# Learned estimates of DFT results

Calculations on orthorhombic NaAgPdSe₂ in Cmc2₁, no. 36 with ML-r2SCAN+rVV10 yield an estimated VBM–CBM gap of 0.1 eV. Calculations on a film of NbIr on AlGaN₂ (0001) with ML-r²SCAN yield an interface energy per unit area of 1.1 J m-2. Calculations on a dilute Mn dopant in tetragonal Al in I4/mmm, no. 139 with ML-r²SCAN yield an impurity solution energy relative to its pure element of -0.5 eV.